Surrogate-model predictions

polar orthorhombic HfO2, nearest-neighbor pair of an O_i interstitial and a Br_O substitution by ML-HSE06 => complex binding energy, Br_O(+1) + O_i(+2) → Br_O–O_i(+3) 0.43 eV